Estimates for ideal, clean interfaces

[surrogate r²SCAN+rVV10] Pnma Pd3B(001) on Im-3m Mo(110): work of separation per unit area = 4.26 J/m2
[surrogate r²SCAN+rVV10] CuAu (110) [P4/mmm]/BaCu4S3 (011) [Cmcm] stack (remark: this method failed a lab check: work of separation): work of separation per unit area = 1.39 J/m2